Properties predicted by machine learning

ML-HSE06 + SOC run on Hg0.5Zn0.5Te/MgTe on CdTe(110) (remark: this method failed a lab check) finished: valence band step from MgTe to Hg0.5Zn0.5Te = 1.0 eV
ML-HSE06 + SOC run on junction between GaAs and Si0.78125Ge0.1875Sn0.03125, coherently strained to (110)-oriented GaAs (remark: this method failed a lab check) finished: valence band step from Si0.78125Ge0.1875Sn0.03125 to GaAs = -0.1 eV
ML-HSE06 + SOC run on junction between AlAs1−xSbx (x = 0.125) and Al0.8125Ga0.1875As0.6875Sb0.3125, coherently strained to (001)-oriented InP (remark: this method failed a lab check) finished: valence band step from Al0.8125Ga0.1875As0.6875Sb0.3125 to AlAs0.875Sb0.125 = -0.2 eV
ML-HSE06 + SOC run on junction between Al0.5Ga0.5As0.6875Sb0.3125 and AlAs1−xSbx (x = 0.3125), coherently strained to (001)-oriented InP (remark: this method failed a lab check) finished: valence band step from AlAs0.6875Sb0.3125 to Al0.5Ga0.5As0.6875Sb0.3125 = 0.2 eV
ML-HSE06 + SOC run on junction between AlxGa1−xP (x = 0.75) and GaAs1−xSbx (x = 0.1875), coherently strained to (001)-oriented In0.0625Al0.9375P (remark: this method failed a lab check) finished: valence band step from GaAs0.8125Sb0.1875 to Al0.75Ga0.25P = -1.4 eV
ML-HSE06 + SOC run on junction between AlxGa1−xSb (x = 0.4375) and In0.4375Al0.5Ga0.0625As0.25Sb0.75, coherently strained to (001)-oriented GaSb (remark: this method failed a lab check) finished: valence band step from In0.4375Al0.5Ga0.0625As0.25Sb0.75 to Al0.4375Ga0.5625Sb = 0.1 eV
ML-HSE06 + SOC run on junction between AlxGa1−xN (x = 0.25) and In0.125Al0.5Ga0.375N, coherently strained to (0001)-oriented AlN (remark: this method failed a lab check) finished: valence band step from In0.125Al0.5Ga0.375N to Al0.25Ga0.75N = -0.1 eV
ML-HSE06 + SOC run on In0.75Ga0.25P/GaP0.5Sb0.5 on GaAs(001) (remark: this method failed a lab check) finished: valence band step from GaP0.5Sb0.5 to In0.75Ga0.25P = -0.8 eV
ML-HSE06 + SOC run on junction between Al0.125Ga0.875As0.8125P0.1875 and GaP, coherently strained to (001)-oriented Al0.5Ga0.5P (remark: this method failed a lab check) finished: valence band step from GaP to Al0.125Ga0.875As0.8125P0.1875 = 0.5 eV
ML-HSE06 + SOC run on Al0.75Ga0.25N/In0.0625Al0.9375N on AlN(0001) (remark: this method failed a lab check) finished: valence band step from In0.0625Al0.9375N to Al0.75Ga0.25N = 0.0 eV
ML-HSE06 + SOC run on junction between GaAs1−xSbx (x = 0.4375) and InxAl1−xP (x = 0.6875), coherently strained to (001)-oriented AlAs0.875Sb0.125 (remark: this method failed a lab check) finished: valence band step from In0.6875Al0.3125P to GaAs0.5625Sb0.4375 = 1.1 eV
ML-HSE06 + SOC run on In0.6875Ga0.3125As/GaAs0.6875P0.3125 on In0.25Ga0.75As(001) (remark: this method failed a lab check) finished: valence band step from GaAs0.6875P0.3125 to In0.6875Ga0.3125As = 0.1 eV
ML-HSE06 + SOC run on junction between In0.125Al0.3125Ga0.5625As and AlAs, coherently strained to (001)-oriented Al0.1875Ga0.8125As (remark: this method failed a lab check) finished: valence band step from AlAs to In0.125Al0.3125Ga0.5625As = 0.5 eV
ML-HSE06 + SOC run on junction between In0.5Al0.1875Ga0.3125As and AlP, coherently strained to (001)-oriented Al0.0625Ga0.9375As (remark: this method failed a lab check) finished: valence band step from AlP to In0.5Al0.1875Ga0.3125As = 1.0 eV
ML-HSE06 + SOC run on junction between ZnS1−xTex (x = 0.375) and AlAs, coherently strained to (001)-oriented GaAs (remark: this method failed a lab check) finished: valence band step from AlAs to ZnS0.625Te0.375 = 0.0 eV
ML-HSE06 + SOC run on junction between AlxGa1−xSb (x = 0.5625) and In0.0625Al0.9375As0.25Sb0.75, coherently strained to (001)-oriented GaSb (remark: this method failed a lab check) finished: valence band step from In0.0625Al0.9375As0.25Sb0.75 to Al0.5625Ga0.4375Sb = 0.3 eV
ML-HSE06 + SOC run on junction between GaSb and InAs1−xPx (x = 0.75), coherently strained to (110)-oriented CdS0.1875Te0.8125 (remark: this method failed a lab check) finished: valence band step from InAs0.25P0.75 to GaSb = 0.7 eV
ML-HSE06 + SOC run on junction between In0.0625Al0.125Ga0.8125As0.3125P0.6875 and In0.25Ga0.75As0.3125Sb0.6875, coherently strained to (001)-oriented In0.5625Ga0.4375P (remark: this method failed a lab check) finished: valence band step from In0.25Ga0.75As0.3125Sb0.6875 to In0.0625Al0.125Ga0.8125As0.3125P0.6875 = -1.1 eV
ML-HSE06 + SOC run on junction between Hg0.25Zn0.75Se0.625Te0.375 and GaSb, coherently strained to (110)-oriented GaSb (remark: this method failed a lab check) finished: valence band step from GaSb to Hg0.25Zn0.75Se0.625Te0.375 = -0.8 eV
ML-HSE06 + SOC run on junction between InAs1−xPx (x = 0.875) and Cd0.8125Mg0.1875S0.9375Se0.0625, coherently strained to (001)-oriented InP (remark: this method failed a lab check) finished: valence band step from Cd0.8125Mg0.1875S0.9375Se0.0625 to InAs0.125P0.875 = 1.1 eV
ML-HSE06 + SOC run on junction between InSb and Si1−xGex (x = 0.375), coherently strained to (001)-oriented Al0.25Ga0.75Sb (remark: this method failed a lab check) finished: valence band step from Si0.625Ge0.375 to InSb = 0.4 eV
ML-HSE06 + SOC run on junction between GaP and InAs1−xPx (x = 0.375), coherently strained to (001)-oriented In0.5625Ga0.4375As (remark: this method failed a lab check) finished: valence band step from InAs0.625P0.375 to GaP = 0.0 eV
ML-HSE06 + SOC run on junction between Si and GaAs1−xPx (x = 0.125), coherently strained to (110)-oriented GaAs (remark: this method failed a lab check) finished: valence band step from GaAs0.875P0.125 to Si = 0.0 eV
ML-HSE06 + SOC run on junction between Si0.6875Ge0.1875Sn0.125 and Zn0.4375Cd0.1875Mg0.375S, coherently strained to (001)-oriented InP (remark: this method failed a lab check) finished: valence band step from Zn0.4375Cd0.1875Mg0.375S to Si0.6875Ge0.1875Sn0.125 = 1.8 eV
ML-HSE06 + SOC run on In0.125Ga0.875P/ZnSe on Ge(110) (remark: this method failed a lab check) finished: valence band step from ZnSe to In0.125Ga0.875P = 0.6 eV
ML-HSE06 + SOC run on junction between InxGa1−xAs (x = 0.6875) and InAs1−xPx (x = 0.1875), coherently strained to (110)-oriented CdS0.5Se0.5 (remark: this method failed a lab check) finished: valence band step from InAs0.8125P0.1875 to In0.6875Ga0.3125As = 0.0 eV
ML-HSE06 + SOC run on junction between ZnxCd1−xTe (x = 0.4375) and InxAl1−xP (x = 0.8125), coherently strained to (001)-oriented Zn0.5Cd0.5Se (remark: this method failed a lab check) finished: valence band step from In0.8125Al0.1875P to Zn0.4375Cd0.5625Te = 0.8 eV
ML-HSE06 + SOC run on In0.125Ga0.875As/AlAs0.8125P0.0625Sb0.125 on GaAs(001) (remark: this method failed a lab check) finished: valence band step from AlAs0.8125P0.0625Sb0.125 to In0.125Ga0.875As = 0.4 eV
ML-HSE06 + SOC run on junction between HgxZn1−xS (x = 0.3125) and Cd0.1875Mg0.8125S0.9375Te0.0625, coherently strained to (001)-oriented GaAs (remark: this method failed a lab check) finished: valence band step from Cd0.1875Mg0.8125S0.9375Te0.0625 to Hg0.3125Zn0.6875S = 0.3 eV
ML-HSE06 + SOC run on junction between InxAl1−xP (x = 0.1875) and InxGa1−xAs (x = 0.0625), coherently strained to (001)-oriented GaAs (remark: this method failed a lab check) finished: valence band step from In0.0625Ga0.9375As to In0.1875Al0.8125P = -0.9 eV
ML-HSE06 + SOC run on junction between HgxCd1−xS (x = 0.0625) and AlAs1−xPx (x = 0.9375), coherently strained to (001)-oriented In0.125Al0.875As (remark: this method failed a lab check) finished: valence band step from AlAs0.0625P0.9375 to Hg0.0625Cd0.9375S = -0.7 eV
ML-HSE06 + SOC run on In0.8125Ga0.1875As/Cd0.9375Mg0.0625S0.875Se0.125 on InP(001) (remark: this method failed a lab check) finished: valence band step from Cd0.9375Mg0.0625S0.875Se0.125 to In0.8125Ga0.1875As = 1.4 eV